However they are worded, all statements below give machine-learned estimates of the named method's results, not calculations or measurements. Some random noise has been added.

Density functional theory with estimated hybrid DFT (HSE06) puts the complex binding energy for neutral defects (positive = bound) for a complex of a substitutional bromine dopant and a substitutional tellurium dopant (Br_Ge–Te_Ge) in α-Ge at 2.4 eV.
The estimated hybrid DFT (HSE06) result for the binding energy Eb (neutral defects, positive means attraction) of F in an interstitial position paired with a La-for-Si substitution (F_i–La_Si) in zincblende SiGe (compositionally ordered alloy) is 1.6 eV.
As for the vacancy-centred BAs2V cluster in diamond-cubic Ge (remark: all defects neutral), the cumulative binding energy with estimated hybrid DFT (HSE06) comes out at about 3.1 eV.
Density functional theory with estimated hybrid DFT (HSE06) puts the association energy for neutral pair from neutral constituents (> 0 is attractive) for the Au_i–Co_Ge complex in zinc-blende Si0.5Ge0.5 (F-43m, ordered mixed crystal) at about 1.1 eV.
